Estimates for ideal, clean interfaces

P42/mnm CoGa3(001) on Pm-3m SrZrO3(100)
functional: estimated r2SCAN+rVV10
remark: this method failed a lab check: work of separation
work of interfacial separation: 1.5 J/m^2